Machine-learning estimates, not calculations

1. Ti₅Al₂C₃(0001) covered by NbGa₃(001): ML-predicted r2SCAN+rVV10 interfacial work of separation 4.3 J/m²
2. CaMg₂Sb₂(0001) covered by ZnAl₂O₄(100): ML-predicted r2SCAN+rVV10 interfacial work of separation 1.73 J/m²
3. Ba₂OTe(001) covered by YbHg(110): ML-predicted r2SCAN+rVV10 (remark: this method failed a lab check: work of separation) interfacial work of separation 0.71 J/m²
4. Fm-3m ZrN(100) on Pnma GeS(100): ML-predicted r2SCAN+rVV10 (remark: this method failed a lab check: work of separation) interfacial work of separation 0.98 J/m²
5. CdZnTe₂(112) [zincblende (110)] covered by BaBiO₃(101̄): ML-predicted r2SCAN+rVV10 interfacial work of separation 0.86 J/m²
6. ilmenite-type CaSnO₃(0001) covered by ZrIr₃(111): ML-predicted r2SCAN+rVV10 (remark: this method failed a lab check: work of separation) interfacial work of separation 1.26 J/m²
7. NiSb(101̄0) covered by Ru(0001): ML-predicted r2SCAN+rVV10 interfacial work of separation 2.45 J/m²
8. ScVO₄(101) covered by P(010): ML-predicted r2SCAN+rVV10 interfacial work of separation 0.44 J/m²